(1 2 -1) C3H10BF4N surface [P2_1/m, No. 11] by ML-r2SCAN+rVV10 => ionization potential 8.3 eV
GaScSr2S5 [Cmc2_1, No. 36] by ML-r2SCAN => average lattice thermal conductivity κ_L at 300 K without isotope scattering (Boltzmann transport equation, r2SCAN) 2.5 W/m-K
In0.125Al0.1875Ga0.6875P/Al0.75Ga0.25As on In0.0625Ga0.9375P(001) by ML-HSE06 with spin–orbit coupling (remark: this method failed a lab check) => VBO (In0.125Al0.1875Ga0.6875P − Al0.75Ga0.25As) -0.3 eV
Zn11Sr3 [Immm, No. 71] by ML-r2SCAN => enthalpy of formation -0.2 eV per atom
HgCu2GeS4 [Pmn2_1, No. 31], Ru-for-Cu substitution (Ru_{Cu}) by ML-DD-RSH-CAM (remark: further charges may be stable) => transition level ε(0/+) measured from the VBM 1.6 eV
In0.625Ga0.375As0.5625P0.4375/In0.375Al0.625As0.6875P0.3125 on In0.9375Al0.0625As(001) by ML-HSE06 with spin–orbit coupling (remark: this method failed a lab check) => VBO (In0.625Ga0.375As0.5625P0.4375 − In0.375Al0.625As0.6875P0.3125) 0.2 eV
Al2Au6Ca [P4/mmm, No. 123] by ML-PBEsol => K_0 112 GPa
two-layer Cd2N by ML-r2SCAN+rVV10 (remark: this method failed a lab check) => work of adhesion 0.43 J/m^2